{"formula": "trigonal Ru₃Zn₂Si", "sg": "#164", "case": "(101̄0) slab", "xc": "ML-DFT-r2SCAN", "work function [eV]": 4.57}
{"formula": "Nb14MoZn", "sg": "P4/mmm", "case": "(100) surface", "xc": "ML-DFT-r2SCAN", "work function [eV]": 4.42}